ML estimates for possibly hypothetical materials (not calculations).

[ML-DFT-HSE06] Te2Se (R3m), (0001) surface, from the bulk band edges: electron affinity χ = 4.5 eV
[ML-DFT-r2SCAN] ZnSiAs2 (zinc silicon diarsenide) (No. 122), (101) face, from the bulk band edges: electron affinity χ = 3.4 eV
[ML-DFT-r2SCAN] Mg2TaN3 (Cmc21), (110) surface, from the bulk band edges: electron affinity χ = 1.2 eV
[ML-DFT-HSE06] Ba2Cu(NbN4)2(001) surface (No. 12), from the bulk band edges: electron affinity χ = 2.4 eV
[ML-r2SCAN+U] BiCo2SbP2O10(11-2) surface (No. 11), from the bulk band edges: electron affinity χ = 3.6 eV
[ML-DFT-r2SCAN] ThSiO4 (I41/a), (101) surface, from the bulk band edges: electron affinity χ = 1.1 eV
[ML-DFT-HSE06] Na4NpS5(100) surface (No. 87), from the bulk band edges: electron affinity χ = 4.1 eV
[ML-DFT-r2SCAN] CsSN2F(221) surface (No. 65), from the bulk band edges: electron affinity χ = 1.3 eV
[ML-DFT-HSE06] SnSe (stannous selenide) (No. 63), (131) face, from the bulk band edges: electron affinity χ = 4.1 eV
[ML-DFT-HSE06] NaAuF4 (I4/mcm), (100) surface, from the bulk band edges: electron affinity χ = 5.6 eV
[ML-DFT-r2SCAN] Sr2NI (strontium nitride iodide) (No. 166), (10-14) face, from the bulk band edges: electron affinity χ = 1.3 eV
[ML-DFT-HSE06] Ge5H12C5N4O3 (P2), (102) surface, from the bulk band edges: electron affinity χ = 1.6 eV
[ML-DFT-r2SCAN] Ra6Ca2Si5S18(111) surface (No. 225), from the bulk band edges: electron affinity χ = 2.0 eV
[ML-DFT-HSE06] olivine-type Mg2SnS4(100) surface, from the bulk band edges: electron affinity χ = 4.5 eV
[ML-DFT-r2SCAN] BaSr2RhO6(13-1) surface (No. 14), from the bulk band edges: electron affinity χ = 4.2 eV
[ML-DFT-HSE06] CaNbVNiO6F2(100) surface (No. 123), from the bulk band edges: electron affinity χ = 4.7 eV
[ML-DFT-r2SCAN] Ca3InAs3(101) surface (No. 62), from the bulk band edges: electron affinity χ = 2.2 eV
[ML-DFT-r2SCAN] K2Ag2SnTe4 (Fmm2), (101) surface, from the bulk band edges: electron affinity χ = 3.8 eV
[ML-DFT-HSE06] ordered Cd0.25Zn0.75S(110) surface (No. 215), from the bulk band edges: electron affinity χ = 3.8 eV
[ML-DFT-HSE06] CoAsS (cobalt arsenide sulfide) (No. 198), (111) face, from the bulk band edges: electron affinity χ = 4.4 eV
[ML-r2SCAN+rVV10] C12B8Br2MgN4(010) surface (No. 58), from the bulk band edges: electron affinity χ = 4.0 eV
[ML-DFT-r2SCAN] Na4Al3HSi3O14(010) surface (No. 9), from the bulk band edges: electron affinity χ = 1.9 eV
[ML-DFT-HSE06] Li2BaTe2(0001) surface (No. 164), from the bulk band edges: electron affinity χ = 2.1 eV
[ML-DFT-HSE06] LiNiRhF6(100) surface (No. 102), from the bulk band edges: electron affinity χ = 5.3 eV
[ML-DFT-r2SCAN] BeCdGe2P4(121) surface (No. 82), from the bulk band edges: electron affinity χ = 4.0 eV
[ML-DFT-HSE06] BaLaAgSe3(130) surface (No. 63), from the bulk band edges: electron affinity χ = 2.4 eV
[ML-DFT-HSE06] Na2UF6(011) surface (No. 63), from the bulk band edges: electron affinity χ = 3.0 eV
[ML-DFT-HSE06] Sr8Ti7SnF48 (R-3m), (01-15) surface, from the bulk band edges: electron affinity χ = 4.4 eV
[ML-DFT-HSE06] Bi2Si2O7(110) surface (No. 12), from the bulk band edges: electron affinity χ = 3.4 eV
[ML-DFT-r2SCAN] RuOS (P213), (100) surface, from the bulk band edges: electron affinity χ = 4.6 eV
[ML-DFT-HSE06] Na2BeSiTe4(001) surface (No. 82), from the bulk band edges: electron affinity χ = 3.3 eV
[ML-r2SCAN+rVV10] Cu2MgGeTe4 (I-4), (103) surface, from the bulk band edges: electron affinity χ = 4.9 eV